Surrogate-model predictions

surrogate r2SCAN+rVV10 gives hexagonal Lu(0001) grown on cubic LiTl(100) a separation work of 2.1 J/m². surrogate r2SCAN+rVV10 gives Pnma SrHfO3(010) on P-3m1 CaMg2Bi2(0001) a separation work of 1.23 J/m². surrogate r2SCAN+rVV10 predicts that hexagonal YCo₅(0001) grown on orthorhombic InOF(100) (remark: this method failed a lab check: work of separation) has a separation work of 2.43 J/m². surrogate r2SCAN+rVV10 gives tetragonal Mo₂N(101) grown on trigonal Ni₂In₃(10-10) a separation work of 4.33 J/m².